Machine-learning estimates, not calculations

compound	method	work of separation [J/m²]
film of Fm-3m TbAs (100) on I4/m Ti<sub>4</sub>O<sub>5</sub> (001)	ML-estimated r2SCAN+rVV10	1.46